ML estimates for real and hypothetical materials (not first-principles results).

* monoclinic Mn2EuCa5P6 (Pm, No. 6): ML-r2SCAN shear modulus of elasticity 34.6 GPa